## Rb₃CuSi₄ [Pmmn, #59], (001) surface
ML-DFT-r2SCAN results
surface energy: 0.22 J/m^2

## In₂MoO₆ [Pbcn, #60], (102) surface
ML-DFT-r2SCAN results
surface energy: 0.98 J/m^2

## TiCu₂Ge₂ [Immm, #71], (011) surface
ML-DFT-r2SCAN results
surface energy: 1.01 J/m^2

## Zn₄PTeSBr [I-4, #82], (103) surface
ML-DFT-r2SCAN results
surface energy: 0.47 J/m^2